## Hf₅K₁₀S₆Se₅Te₄ (R3, no. 146)
ML-HSE results
predicted minimum direct band gap: 2.0 eV

## BeGaHf₂ (P4/mmm, no. 123)
ML-r²SCAN results
volumetric mass density: 11 g/cc